- BaBi2O(BO3)2 in R32, #155: ML-r2SCAN isotropic average of the lattice thermal conductivity tensor at 300 K without isotopic disorder (phonon Boltzmann equation, r2SCAN meta-GGA) 1.02 W/m·K
- HgAl2As2O7 in R-3c, #167, temperature: 300: ML-r2SCAN isotropic average of the lattice thermal conductivity tensor at 300 K without isotopic disorder (phonon Boltzmann equation, r2SCAN meta-GGA) 3.07 W/m·K
- GeV2O7 in R-3c, #167, temperature: 300 K: ML-r²SCAN+rVV10 phonon thermal conductivity of the isotopically pure crystal 4.0 W/m·K
- LaMg3P3 in R-3, at 300 K: ML-r²SCAN+rVV10 phonon thermal conductivity of the isotopically pure crystal 5.3 W/m·K
- Na2Ni2Mo3O12 in C2/m, at 300 K: ML-r²SCAN+U phonon thermal conductivity of the isotopically pure crystal 1.41 W/m·K
- Cu5In2Al3O10 in C2/m, #12, temperature: 300 K: ML-r2SCAN phonon thermal conductivity of the isotopically pure crystal 18.7 W/m·K
- Ag2CdSnS4 in Pmn21, at 300 K: ML-r2SCAN phonon thermal conductivity of the isotopically pure crystal 0.77 W/m·K
- Pb2PtCl6 in P21/c, #14, temperature: 300 K: ML-r²SCAN+rVV10 phonon thermal conductivity of the isotopically pure crystal 0.57 W/m·K
- AgInHfS4 in Imma: ML-r²SCAN+rVV10 isotropic average of the lattice thermal conductivity tensor at 300 K without isotopic disorder (phonon Boltzmann equation, r2SCAN meta-GGA) 1.67 W/m·K
- HfZrSiPt2Pb in Imma, #74, temperature: 300 K: ML-r2SCAN phonon thermal conductivity of the isotopically pure crystal 5.9 W/m·K
- CaNi2WO6 in P-42m, #111, temperature: 300 K: ML-r²SCAN+U phonon thermal conductivity of the isotopically pure crystal 5.4 W/m·K
- LiZn2AlSe4 in I-42m, #121: ML-r²SCAN+rVV10 isotropic average of the lattice thermal conductivity tensor at 300 K without isotopic disorder (phonon Boltzmann equation, r2SCAN meta-GGA) 11.9 W/m·K
- Zn2ScAlS5 in R3m, #160: ML-r²SCAN+D4 isotropic average of the lattice thermal conductivity tensor at 300 K without isotopic disorder (phonon Boltzmann equation, r2SCAN meta-GGA) 10.0 W/m·K
- ScPa3N6 in P-1, #2, temperature: 300 K: ML-r2SCAN phonon thermal conductivity of the isotopically pure crystal 6.0 W/m·K
- WP3O9 in Cc, #9, temperature: 300 K: ML-r²SCAN+U phonon thermal conductivity of the isotopically pure crystal 1.08 W/m·K
- MoSn2O4 in P42/mbc, #135: ML-r2SCAN isotropic average of the lattice thermal conductivity tensor at 300 K without isotopic disorder (phonon Boltzmann equation, r2SCAN meta-GGA) 4.3 W/m·K
- BaGaInSe4 in P-4m2, #115, temperature: 300 K: ML-r²SCAN+rVV10 phonon thermal conductivity of the isotopically pure crystal 2.40 W/m·K
- NaMgLuH6 in P321, #150: ML-r²SCAN+rVV10 isotropic average of the lattice thermal conductivity tensor at 300 K without isotopic disorder (phonon Boltzmann equation, r2SCAN meta-GGA) 5.7 W/m·K
- Pr(SO3)F in P21/c, #14, temperature: 300 K: ML-r2SCAN phonon thermal conductivity of the isotopically pure crystal 2.12 W/m·K
- RbNa2ZnIn2P13 in R-3m, #166, temperature: 300: ML-r2SCAN isotropic average of the lattice thermal conductivity tensor at 300 K without isotopic disorder (phonon Boltzmann equation, r2SCAN meta-GGA) 0.96 W/m·K
- LiHg2BO4 in Pmn21, #31, temperature: 300: ML-r2SCAN isotropic average of the lattice thermal conductivity tensor at 300 K without isotopic disorder (phonon Boltzmann equation, r2SCAN meta-GGA) 1.72 W/m·K
- Be4Cd2SeS5 in P3m1, temperature: 300: ML-r2SCAN isotropic average of the lattice thermal conductivity tensor at 300 K without isotopic disorder (phonon Boltzmann equation, r2SCAN meta-GGA) 10.9 W/m·K
- KPbIO6 in P312, #149, temperature: 300 K: ML-r2SCAN phonon thermal conductivity of the isotopically pure crystal 3.08 W/m·K
- LaNiInRuO6 in P2/c, #13, temperature: 300 K: ML-r²SCAN+U phonon thermal conductivity of the isotopically pure crystal 4.5 W/m·K